Surrogate-model predictions

Task: estimate the surrogate r2SCAN+rVV10 result for Pm-3n V3Si(100) on P4/mmm NbIr(101).
Answer: work of separation 4.78 J m⁻²

Task: estimate the surrogate r2SCAN+rVV10 result for R-3m Pt2Te3(0001) on I4/mmm TiGa3(101).
Answer: work of separation 1.2 J m⁻²

Q: What does surrogate r2SCAN+rVV10 give for Bi(0001) on NaTaO3(001) (orthorhombic perovskite structure) (remark: this method failed a lab check: a work of adhesion's change between two substrates)?
A: The work of separation is 0.33 J m⁻².

Q: What does surrogate r2SCAN+rVV10 give for WC(10-11)/CoSi(111)?
A: The work of separation is 4.41 J m⁻².

Task: estimate the surrogate r2SCAN+rVV10 result for Fe3Al(100)/Ti2AlN(0001).
Answer: work of separation 4.25 J m⁻²

Q: What does surrogate r2SCAN+rVV10 give for Zr(0001) on HfC(110) (rock salt structure) (remark: this method has passed no lab check, and failed one on pairs that react)?
A: The work of separation is 4.78 J m⁻².

Q: What does surrogate r2SCAN+rVV10 give for P-62m TaN(10-10) on Pm-3m HoHg(111)?
A: The work of separation is 3.5 J m⁻².

Q: What does surrogate r2SCAN+rVV10 give for RbHoO2(10-14)/t-HfO2(100)?
A: The work of separation is 1.7 J m⁻².

Q: What does surrogate r2SCAN+rVV10 give for P63/mmc Os(10-11) on P63/mmc V2AlC(0001)?
A: The work of separation is 6.5 J m⁻².

Task: estimate the surrogate r2SCAN+rVV10 result for P4/mmm MnPt(110) on P-62m CaAgP(10-10) (remark: this method failed a lab check: work of separation).
Answer: work of separation 2.47 J m⁻²

Q: What does surrogate r2SCAN+rVV10 give for I4/mcm Ta5Si3(101) on Fm-3m Cu(100)?
A: The work of separation is 3.48 J m⁻².

Task: estimate the surrogate r2SCAN+rVV10 result for CuAu(001)/YGa2(11-20).
Answer: work of separation 3 J m⁻²

Q: What does surrogate r2SCAN+rVV10 give for Pnma Sb2S3(101) on R-3m NaLuS2(10-14)?
A: The work of separation is 0.49 J m⁻².

Task: estimate the surrogate r2SCAN+rVV10 result for Ta3Al2C(100)/TiSi2(010) [Cmcm].
Answer: work of separation 4.08 J m⁻²

Task: estimate the surrogate r2SCAN+rVV10 result for Mo2N(001)/CoSi(100).
Answer: work of separation 3.88 J m⁻²

Task: estimate the surrogate r2SCAN+rVV10 result for ScSe(100)/WC(10-11).
Answer: work of separation 2.82 J m⁻²